# Output of a DFT surrogate for real and hypothetical materials

When the junction between AlxGa1−xP (x = 0.125) and MgS1−xSex (x = 0.1875) on a (001) GaAs substrate is calculated with ML-HSE06+SOC (remark: this method failed a lab check), the hole barrier from the first layer into the second is 1.92 eV.
When the junction between InxGa1−xAs (x = 0.0625) and Si1−xGex (x = 0.15625) on a (001) GaAs substrate is calculated with ML-HSE06+SOC (remark: this method failed a lab check), the hole barrier from the first layer into the second is 0.03 eV.
When the junction between Si1−xGex (x = 0.90625) and GaAs on a (001) AlP0.8125Sb0.1875 substrate is calculated with ML-HSE06+SOC (remark: this method failed a lab check), the hole barrier from the first layer into the second is 0.52 eV.
We ran ML-HSE06+SOC on In0.125Ga0.875As0.25Sb0.75/Al0.5625Ga0.4375Sb on InAs(001) (remark: this method failed a lab check) and found that its hole barrier from the first layer into the second is 0.16 eV.
We ran ML-HSE06+SOC on the junction between InxGa1−xAs (x = 0.3125) and AlxGa1−xAs (x = 0.1875) on a (001) In0.125Ga0.875As substrate (remark: this method failed a lab check) and found that its hole barrier from the first layer into the second is 0.16 eV.
We ran ML-HSE06+SOC on the junction between MgxZn1−xO (x = 0.1875) and Mg0.25Cd0.125Zn0.625O on a (0001) ZnO substrate (remark: this method failed a lab check) and found that its hole barrier from the first layer into the second is 0.04 eV.
When In0.3125Al0.6875As0.375P0.625/Al0.375Ga0.625As on GaAs(001) is calculated with ML-HSE06+SOC (remark: this method failed a lab check), the hole barrier from the first layer into the second is -0.42 eV.
When the junction between In0.25Ga0.75As0.4375P0.5625 and AlAs0.6875P0.1875Sb0.125 on a (001) GaAs substrate is calculated with ML-HSE06+SOC (remark: this method failed a lab check), the hole barrier from the first layer into the second is 0.12 eV.
We ran ML-HSE06+SOC on the junction between InxGa1−xP (x = 0.75) and InxGa1−xP (x = 0.875) on a (001) In0.0625Ga0.9375As substrate (remark: this method failed a lab check) and found that its hole barrier from the first layer into the second is -0.04 eV.
When the junction between InAs and In0.25Al0.0625Ga0.6875As0.1875Sb0.8125 on a (001) GaSb substrate is calculated with ML-HSE06+SOC (remark: this method failed a lab check), the hole barrier from the first layer into the second is -0.50 eV.
We ran ML-HSE06+SOC on the junction between Al and ZnxMg1−xS (x = 0.0625) on a (001) AlAs0.5P0.5 substrate (remark: this method failed a lab check) and found that its hole barrier from the first layer into the second is 2.09 eV.
When In0.8125Al0.1875As0.5625P0.4375/InAs0.8125P0.1875 on InP(001) is calculated with ML-HSE06+SOC (remark: this method failed a lab check), the hole barrier from the first layer into the second is -0.30 eV.
We ran ML-HSE06+SOC on the junction between In0.625Ga0.375As0.9375Sb0.0625 and In0.125Al0.1875Ga0.6875As on a (110) AlP0.5Sb0.5 substrate (remark: this method failed a lab check) and found that its hole barrier from the first layer into the second is 0.27 eV.
We ran ML-HSE06+SOC on the junction between AlxGa1−xSb (x = 0.25) and GaAs on a (001) In0.5Ga0.5As substrate (remark: this method failed a lab check) and found that its hole barrier from the first layer into the second is 0.61 eV.
When the junction between AlxGa1−xN (x = 0.4375) and InxAl1−xN (x = 0.0625) on a (0001) Al0.1875Ga0.8125N substrate is calculated with ML-HSE06+SOC (remark: this method failed a lab check), the hole barrier from the first layer into the second is 0.27 eV.
We ran ML-HSE06+SOC on the junction between GaAs1−xSbx (x = 0.6875) and In0.3125Al0.5625Ga0.125As0.4375Sb0.5625 on a (001) GaSb substrate (remark: this method failed a lab check) and found that its hole barrier from the first layer into the second is 0.39 eV.